# Approximate values from a learned model for real and hypothetical materials (not first-principles results)

ML-r2SCAN predicts that Ni/Pd site exchange in tetragonal Ni4 Pd3 Sc6 Si13 Y2 in P-4m2 (charge: 0) has an E_f (close antisite pair) of -0.20 eV.
ML-r2SCAN gives Rh/V site exchange in hexagonal C1 Rh1 V2 in P63/mmc (charge: 0) an E_f (close antisite pair) of 2.06 eV.
ML-r2SCAN gives Cu/Pt site exchange in cubic Cu2 Pd3 Pt3 in F-43m (charge: 0) an E_f (close antisite pair) of -0.04 eV.
ML-r2SCAN gives As/V site exchange in hexagonal vanadium monoarsenide in P63/mmc (charge: 0) an E_f (close antisite pair) of 6.31 eV.
ML-r2SCAN gives Ca/In site exchange in cubic Ca19 In8 O7 in Fm-3m (charge: 0) an E_f (close antisite pair) of 3.07 eV.
ML-r2SCAN gives Ag and Ge on each other's sites in Mn3SiAg13Ge3 in P-4m2 (charge: 0) an E_f (close antisite pair) of -0.02 eV.
ML-r2SCAN gives Ge/W site exchange in orthorhombic tungsten digermanide in Cmc21 (charge: 0) an E_f (close antisite pair) of 3.33 eV.
ML-r2SCAN+rVV10 gives Rb and Eu on each other's sites in RbEuBr3 in I4/mcm (charge: 0) an E_f (close antisite pair) of 1.20 eV.
ML-r2SCAN gives Lu/Pb site exchange in cubic Lu2 O7 Pb2 in Fd-3m (charge: 0) an E_f (close antisite pair) of 1.81 eV.
ML-r2SCAN gives Zn/Li site exchange in tetragonal Li2 O4 Zn1 in I41/a (charge: 0) an E_f (close antisite pair) of 0.68 eV.
ML-r2SCAN predicts that Co/Fe site exchange in orthorhombic Co2 Fe1 Mn1 in Pbam (charge: 0) has an E_f (close antisite pair) of -0.02 eV.
ML-r2SCAN predicts that In/Ga site exchange in cubic ordered Ga0.75In0.25As in P-43m (charge: 0) has an E_f (close antisite pair) of -0.08 eV.
ML-r2SCAN gives Bi/Rh site exchange in orthorhombic Bi2 Rh1 in Pnnm (charge: 0) an E_f (close antisite pair) of 3.77 eV.
ML-r2SCAN gives Ge/Al site exchange in tetragonal Al1 Ca1 Ge3 in P4/nmm (charge: 0) an E_f (close antisite pair) of 0.62 eV.
ML-r2SCAN gives Pb/Cr site exchange in orthorhombic Cr1 O6 Pb3 in Cmc21 (charge: 0) an E_f (close antisite pair) of 2.58 eV.
ML-r2SCAN+rVV10 predicts that Li and Ag on each other's sites in LiAg2VS4 in I-42m (charge: 0) has an E_f (close antisite pair) of 0.06 eV.
ML-r2SCAN+rVV10 predicts that Ag/Co site exchange in cubic Ag1 Co2 Te4 in Fd-3m (charge: 0) has an E_f (close antisite pair) of 1.21 eV.
ML-r2SCAN predicts that Al/Si site exchange in monoclinic Al3 La2 Si2 in C2/m (charge: 0) has an E_f (close antisite pair) of 0.36 eV.
ML-r2SCAN predicts that Mg/Al site exchange in monoclinic Al2 Mg2 O5 in Cm (charge: 0) has an E_f (close antisite pair) of 0.28 eV.
ML-r2SCAN+rVV10 gives Ta/Re site exchange in tetragonal Re3 Ta5 in P4/mmm (charge: 0) an E_f (close antisite pair) of 0.64 eV.
ML-r2SCAN+rVV10 gives Ge/Si site exchange in tetragonal Ge3 Si1 Te5 in I4/mcm (charge: 0) an E_f (close antisite pair) of 0.37 eV.
ML-r2SCAN+rVV10 predicts that Ca and Te on each other's sites in Ca4TeSe3 in P-43m (charge: 0) has an E_f (close antisite pair) of 5.79 eV.
ML-r2SCAN predicts that In/Ge site exchange in cubic Ca1 Ge4 In3 in Im-3m (charge: 0) has an E_f (close antisite pair) of 0.07 eV.
ML-r2SCAN gives Al and Mn on each other's sites in AlMnN2 in P4/mmm (charge: 0) an E_f (close antisite pair) of -0.16 eV.